LuLiO2 (space group R-3m) was studied in ML-r2SCAN, where its shear modulus equals 55 GPa. Within ML-r2SCAN, YSc4N5 (yttrium scandium nitride) (space group #194) is found to have a predicted energy gap of 0.35 eV. TiAl(101) on Bi2O3(−101) (bismite structure) was studied in ML-r²SCAN+rVV10 with HSE06 band edges, where its Schottky barrier Φn equals 1.04 eV. LaY7O9 (space group Cmc21) was studied in ML-r2SCAN, where its shear modulus equals 70 GPa.